Source of all values: a machine-learned model estimating the named method's output, not calculations or measurements. Some random noise has been added.

We consider the Cr_i defect at the interface of amorphous In0.9P0.1O1.6 on Si(001) (remark: an idealized interface; a learned potential made the glass), for which the surrogate r2SCAN dopant segregation energy is -0.1 eV.
For the Cr_i defect placed at the Mo3Ge-on-Si(111) interface (remark: an idealized interface), surrogate r2SCAN gives the best-site segregation energy (interface minus semiconductor interior) as about -1.5 eV.
As for substitutional tellurium at the interface of Si(110) with an overlayer of PdSi (remark: an idealized interface), the minimum segregation energy (interface minus semiconductor interior, at the most favourable site) with surrogate r2SCAN comes out at -1.99 eV.
The table lists the surrogate r2SCAN segregation energy (dopant energy at the best interface site minus that inside the semiconductor) for the Zr_i defect at the interface of Si(110) with an overlayer of TaGe2 (remark: an idealized interface) as about -3.3 eV.
Evaluating the segregation energy (dopant energy at the best interface site minus that inside the semiconductor) for one tin atom in place of a host Si atom at the interface of CuSe2 on Si(001) (remark: an idealized interface) with surrogate r2SCAN gives -0.27 eV.
If you need the segregation energy per dopant atom for the amorphous TiO2/Si(001) interface with carbon at an interstitial site (remark: an idealized interface; a learned potential made the glass), surrogate r2SCAN gives about -2.7 eV.
The surrogate r2SCAN result for the dopant segregation energy of an interstitial titanium atom in the interfacial region of Ni2Si (Co2Si type)/SiGe(001) (remark: an idealized interface) is about -2.3 eV.
Applied to Ni2B (relaxed from COD 1511265) on Ge(111) with indium occupying one Ge site at the interface (remark: an idealized interface), surrogate r2SCAN gives the bulk-to-interface segregation energy as -0.7 eV.
At the surrogate r2SCAN level, the segregation energy per dopant atom for a single ruthenium interstitial at the amorphous Y0.6B0.4O1.5/Si(001) interface (remark: an idealized interface; a learned potential made the glass) is -0.4 eV.
Going by surrogate r2SCAN, the segregation energy (negative when the best interface site is more stable than a site inside the semiconductor) for an extra platinum atom between lattice sites at an interface site in the La/Ge(110) stack (remark: an idealized interface) should be -3.2 eV.
In the case of a single selenium atom replacing Si at the junction of Lu and Si(110) (remark: an idealized interface), the minimum segregation energy (interface minus semiconductor interior, at the most favourable site) from surrogate r2SCAN is about -3.6 eV.
What does surrogate r2SCAN give for the segregation energy (negative when the best interface site is more stable than a site inside the semiconductor) of the nickel interstitial at the buried interface of NbCr2-covered Si(001) (remark: an idealized interface)? about -2.18 eV.
The surrogate r2SCAN prediction for the segregation energy (energy change on moving the dopant from inside the semiconductor to its most stable interface site) of an interstitial hafnium atom at the junction of amorphous TaYO4 and Si(001) (remark: an idealized interface; a learned potential made the glass) is -1.8 eV.
If you need the interfacial segregation energy for interstitial nickel at the interface of Si(001) with an overlayer of ZrVSi (remark: an idealized interface), surrogate r2SCAN gives -1.3 eV.
[surrogate r2SCAN] The dopant segregation energy for an extra zinc atom between lattice sites at the plane of contact between NiSi and SiGe(110) (remark: an idealized interface) is about -2.07 eV.
